Estimated by a model fitted to DFT

formula; space group; case; method; binding energy Eb (W_Zr (q = -3) + Va_Hf (q = -4) ⇌ (W_Zr–Va_Hf) (q = -7), energy released on pairing) [eV]
HfO4Zr; Pc, no. 7; tungsten–vacancy defect pair (W_Zr–Va_Hf), chemically ordered alloy; estimated HSE06; -1.16